crystal & symmetry & case & functional & result \\
\hline
CaLaSe2F & P4/nmm, #129 & for T = 300 K & ML-r2SCAN+rVV10 & κL (isotopically pure) 3.7 W/(m·K) \\
K2SiTeO6 & P-31c, #163 & - & ML-DFT-r2SCAN & directionally averaged lattice thermal conductivity κl at room temperature for a monoisotopic composition (Peierls–Boltzmann equation, r2SCAN) 7.0 W/(m·K) \\
CsAlOS & P2_1/c, #14 & temperature: 300 & ML-DFT-r2SCAN & directionally averaged lattice thermal conductivity κl at room temperature for a monoisotopic composition (Peierls–Boltzmann equation, r2SCAN) 1.16 W/(m·K) \\
ZnInCrS4 & Imma & - & ML-r2SCAN+rVV10 & directionally averaged lattice thermal conductivity κl at room temperature for a monoisotopic composition (Peierls–Boltzmann equation, r2SCAN) 9.3 W/(m·K) \\
In3RhO4F4 & P2/m, #10 & temperature: 300 & ML-DFT-r2SCAN & directionally averaged lattice thermal conductivity κl at room temperature for a monoisotopic composition (Peierls–Boltzmann equation, r2SCAN) 7.1 W/(m·K) \\
Hf2Zr2Os2PdPtSb4 & Pmm2, #25 & temperature: 300 & ML-DFT-r2SCAN & directionally averaged lattice thermal conductivity κl at room temperature for a monoisotopic composition (Peierls–Boltzmann equation, r2SCAN) 10.4 W/(m·K) \\
Bi16TeSe7O16 & R-3m, #166 & - & ML-r2SCAN+D4 & directionally averaged lattice thermal conductivity κl at room temperature for a monoisotopic composition (Peierls–Boltzmann equation, r2SCAN) 1.19 W/(m·K) \\
CsAgO & I4/mmm, #139 & for T = 300 K & ML-DFT-r2SCAN & κL (isotopically pure) 1.41 W/(m·K) \\
C5H5O3N & P-1, #2 & - & ML-DFT-r2SCAN & directionally averaged lattice thermal conductivity κl at room temperature for a monoisotopic composition (Peierls–Boltzmann equation, r2SCAN) 1.96 W/(m·K) \\
GaGeAsS & P3m1, #156 & temperature: 300 & ML-DFT-r2SCAN & directionally averaged lattice thermal conductivity κl at room temperature for a monoisotopic composition (Peierls–Boltzmann equation, r2SCAN) 22.3 W/(m·K) \\
RbVO2(BrO3)2 & Cmc2_1, #36 & for T = 300 K & ML-DFT-r2SCAN & κL (isotopically pure) 0.75 W/(m·K) \\
Sr5SnS6 & C2/m, #12 & - & ML-r2SCAN+rVV10 & directionally averaged lattice thermal conductivity κl at room temperature for a monoisotopic composition (Peierls–Boltzmann equation, r2SCAN) 2.95 W/(m·K) \\
In6Ga7BiP14 & R3, #146 & temperature: 300 & ML-DFT-r2SCAN & directionally averaged lattice thermal conductivity κl at room temperature for a monoisotopic composition (Peierls–Boltzmann equation, r2SCAN) 9.3 W/(m·K) \\
LiAlSn2F12 & R-3, #148 & for T = 300 K & ML-DFT-r2SCAN & κL (isotopically pure) 3.03 W/(m·K) \\
La3FeAl2O9 & P-3c1, #165 & for T = 300 K & ML-r2SCAN+U & κL (isotopically pure) 4.4 W/(m·K) \\
Li6Cd3Sb4Se9Te3 & P1, #1 & - & ML-DFT-r2SCAN & directionally averaged lattice thermal conductivity κl at room temperature for a monoisotopic composition (Peierls–Boltzmann equation, r2SCAN) 1.32 W/(m·K) \\
SnSi23O48 & Cmmm & at 300 K & ML-r2SCAN+U & κL (isotopically pure) 38 W/(m·K) \\
Ca4V3As4PO24 & C2 & at 300 K & ML-DFT-r2SCAN & κL (isotopically pure) 1.30 W/(m·K) \\
BaYCuO3 & P6_3/mmc, #194 & - & ML-DFT-r2SCAN & directionally averaged lattice thermal conductivity κl at room temperature for a monoisotopic composition (Peierls–Boltzmann equation, r2SCAN) 6.5 W/(m·K) \\
FrEr(AsO4)F & Pm, #6 & for T = 300 K & ML-DFT-r2SCAN & κL (isotopically pure) 1.50 W/(m·K) \\
CaAl6P2PtO17 & P-1, #2 & for T = 300 K & ML-DFT-r2SCAN & κL (isotopically pure) 7.7 W/(m·K) \\
CaV2O4 & C2/m, #12 & for T = 300 K & ML-r2SCAN+U & κL (isotopically pure) 14.7 W/(m·K) \\
MgSc2S4 & P-6m2, #187 & - & ML-DFT-r2SCAN & directionally averaged lattice thermal conductivity κl at room temperature for a monoisotopic composition (Peierls–Boltzmann equation, r2SCAN) 7.9 W/(m·K) \\
Rb2NiO2 & P2_12_12_1, #19 & for T = 300 K & ML-DFT-r2SCAN & κL (isotopically pure) 1.08 W/(m·K) \\
MnSe & R3m, #160 & - & ML-r2SCAN+D4 & directionally averaged lattice thermal conductivity κl at room temperature for a monoisotopic composition (Peierls–Boltzmann equation, r2SCAN) 6.4 W/(m·K) \\
MgHg2BaS4 & I-42m, #121 & temperature: 300 & ML-r2SCAN+rVV10 & directionally averaged lattice thermal conductivity κl at room temperature for a monoisotopic composition (Peierls–Boltzmann equation, r2SCAN) 0.70 W/(m·K) \\
CaMgB4Se2S6 & C2/c & at 300 K & ML-DFT-r2SCAN & κL (isotopically pure) 1.55 W/(m·K) \\
TlAcTa2O7 & P4/mmm, #123 & - & ML-DFT-r2SCAN & directionally averaged lattice thermal conductivity κl at room temperature for a monoisotopic composition (Peierls–Boltzmann equation, r2SCAN) 2.55 W/(m·K) \\
NiMoTeO6 & P-31c & at 300 K & ML-r2SCAN+U & κL (isotopically pure) 3.5 W/(m·K) \\
Cs3SiAgO3 & Pmn2_1, #31 & - & ML-DFT-r2SCAN & directionally averaged lattice thermal conductivity κl at room temperature for a monoisotopic composition (Peierls–Boltzmann equation, r2SCAN) 0.54 W/(m·K) \\
Be2HgCdS4 & I-42m, #121 & temperature: 300 & ML-DFT-r2SCAN & directionally averaged lattice thermal conductivity κl at room temperature for a monoisotopic composition (Peierls–Boltzmann equation, r2SCAN) 4.3 W/(m·K) \\
YIn11N12 & Cm, #8 & for T = 300 K & ML-DFT-r2SCAN & κL (isotopically pure) 58 W/(m·K) \\